A fitted model's guesses.

Within ML-r²SCAN+rVV10, Al(111) deposited on MoSi2(001) (remark: this method failed a lab check) is found to have a reversible work per unit area to separate the interface into two free surfaces of 2.42 J/m^2. Pd(111) on TiC(001) (rock salt structure) was studied in ML-r²SCAN+rVV10 (remark: this method failed a lab check), where its reversible work per unit area to separate the interface into two free surfaces equals 3.21 J/m^2. Within ML-r²SCAN+rVV10, Ca(111) deposited on CaSnO3(001) (remark: this method failed a lab check) is found to have a reversible work per unit area to separate the interface into two free surfaces of 3.14 J/m^2. Within ML-r²SCAN+rVV10, Ag(111) on MgF2(101) (rutile structure) (remark: this method failed a lab check) is found to have a reversible work per unit area to separate the interface into two free surfaces of 0.44 J/m^2. Within ML-r²SCAN+rVV10, Nb(110) deposited on InTaO4(010) (remark: this method failed a lab check) is found to have a reversible work per unit area to separate the interface into two free surfaces of 2.62 J/m^2. Pb(001) deposited on Ti-terminated Ti2SnC(0001) was studied in ML-r²SCAN+rVV10 (remark: this method failed a lab check), where its reversible work per unit area to separate the interface into two free surfaces equals 2.67 J/m^2. Au(111) deposited on PtSi(111) was studied in ML-r²SCAN+rVV10 (remark: this method failed a lab check), where its reversible work per unit area to separate the interface into two free surfaces equals 2.25 J/m^2. Within ML-r²SCAN+rVV10, TiN(001) deposited on Li-terminated LiAlO2(101) (remark: this method failed a lab check) is found to have a reversible work per unit area to separate the interface into two free surfaces of 1.07 J/m^2. Within ML-r²SCAN+rVV10, Fe(110) on YSi(010) (CrB structure) (remark: this method failed a lab check) is found to have a reversible work per unit area to separate the interface into two free surfaces of 2.71 J/m^2. Ir(001) on LaB6(111) (calcium hexaboride structure) was studied in ML-r²SCAN+rVV10 (remark: this method failed a lab check), where its reversible work per unit area to separate the interface into two free surfaces equals 3.77 J/m^2. NiAl(110) deposited on CeO2(111) was studied in ML-r²SCAN+rVV10 (remark: this method failed a lab check), where its reversible work per unit area to separate the interface into two free surfaces equals 1.48 J/m^2. Rh(111) deposited on Mo2C(101) was studied in ML-r²SCAN+rVV10 (remark: this method failed a lab check), where its reversible work per unit area to separate the interface into two free surfaces equals 4.47 J/m^2. Ag(111) deposited on YF3(010) was studied in ML-r²SCAN+rVV10 (remark: this method failed a lab check), where its reversible work per unit area to separate the interface into two free surfaces equals 0.37 J/m^2. Within ML-r²SCAN+rVV10, Ru(0001) on Y2O3(110) (bixbyite structure) (remark: this method failed a lab check) is found to have a reversible work per unit area to separate the interface into two free surfaces of 1.46 J/m^2. Ce(111) deposited on B-terminated MgB2(10−14) was studied in ML-r²SCAN+rVV10 (remark: this method failed a lab check), where its reversible work per unit area to separate the interface into two free surfaces equals 2.79 J/m^2. Sn(100) deposited on PtSi(111) was studied in ML-r²SCAN+rVV10 (remark: this method failed a lab check), where its reversible work per unit area to separate the interface into two free surfaces equals 1.62 J/m^2.